Output of a DFT surrogate for materials that may not exist (not first-principles results)

[ML-r2SCAN] AlO6Ta2 (Cmmm), (010) facet, from the bulk band edges: ionization potential = 4.71 eV
[ML-HSE06] Cs3F6Tl (I4/mmm), (100) facet, from the bulk band edges: ionization potential = 7.43 eV
[ML-r2SCAN] BaRu2O4 (Pmmn), (001) surface, from the bulk band edges: ionization potential = 2.35 eV
[ML-r2SCAN] NO4Tb (C2/c), (110) facet, from the bulk band edges (remark: 4f levels left out): ionization potential = 6.88 eV
[ML-r2SCAN] MgTiIrAl (F-43m), (100) surface, from the bulk band edges: ionization potential = 3.55 eV
[ML-r²SCAN+U] CrF6Nb (I4/mmm), (110) facet, from the bulk band edges: ionization potential = 4.70 eV
[ML-r²SCAN+rVV10] FeSe6F2 (P-1), (011) surface, from the bulk band edges: ionization potential = 5.08 eV
[ML-r²SCAN+U] Al6Ni5O18Sr (R3), (01-12) facet, from the bulk band edges: ionization potential = 6.11 eV
[ML-HSE06] SnSbBS4 (P21), (001) surface, from the bulk band edges: ionization potential = 5.68 eV
[ML-HSE06] AcO5Pu (Immm), (010) facet, from the bulk band edges: ionization potential = 7.35 eV
[ML-HSE06] MnFeIn2O6 (Pmmn), (121) surface, from the bulk band edges: ionization potential = 6.80 eV
[ML-r2SCAN] Mg3Zr5Zn2H12F18 (P-1), (111) surface, from the bulk band edges: ionization potential = 6.24 eV
[ML-HSE06] ZnMoO3 (R3c), (11-20) surface, from the bulk band edges: ionization potential = 5.66 eV
[ML-r²SCAN+U] CaCuMnO4 (Pmc21), (110) surface, from the bulk band edges: ionization potential = 5.58 eV
[ML-HSE06] Mg2SeTe (R-3m), (10-17) facet, from the bulk band edges: ionization potential = 5.26 eV
[ML-r2SCAN] Bi6MoO12 (R-3), (10-11) surface, from the bulk band edges: ionization potential = 5.54 eV
[ML-HSE06] GeLiO2 (Pccn), (120) facet, from the bulk band edges: ionization potential = 6.67 eV
[ML-HSE06] F21P3RuZn (P2), (001) facet, from the bulk band edges: ionization potential = 10.52 eV
[ML-HSE06] Cd2S3SeZn2 (C2), (30-1) facet, from the bulk band edges: ionization potential = 6.57 eV
[ML-HSE06] Cl6MnNa2Pb (R3), (4-3-11) facet, from the bulk band edges: ionization potential = 7.28 eV
[ML-r²SCAN+rVV10] GeSe3Sn (C2/m), (112) facet, from the bulk band edges: ionization potential = 5.22 eV
[ML-HSE06] Eu2H10N12O16 (P2), (111) facet, from the bulk band edges: ionization potential = 7.90 eV
[ML-HSE06] Br7CsLa2 (P-1), (011) facet, from the bulk band edges: ionization potential = 7.61 eV
[ML-HSE06] Ba3InTe4Cl (I4/mcm), (110) surface, from the bulk band edges: ionization potential = 5.32 eV
[ML-r²SCAN+rVV10] BeCdSe2 (Cc), (010) facet, from the bulk band edges: ionization potential = 5.95 eV
[ML-HSE06] HfO4Zr (P2/c), (10-1) facet, from the bulk band edges: ionization potential = 7.36 eV
[ML-HSE06] CsS2Sm (R-3m), (10-110) facet, from the bulk band edges (remark: 4f levels left out): ionization potential = 4.93 eV
[ML-r²SCAN+rVV10] As4Ga2Sr3 (Pnnm), (110) facet, from the bulk band edges: ionization potential = 3.28 eV
[ML-r²SCAN+rVV10] Ba3GaS4Br (Pnma), (100) surface, from the bulk band edges: ionization potential = 5.94 eV
[ML-r2SCAN] F6Li2Nb (P-31m), (11-20) facet, from the bulk band edges: ionization potential = 4.90 eV
[ML-r²SCAN+rVV10] CsCuS4 (P2_12_12_1), (010) facet, from the bulk band edges: ionization potential = 4.55 eV
[ML-r2SCAN] ZnAlON (P-1), (001) surface, from the bulk band edges: ionization potential = 5.99 eV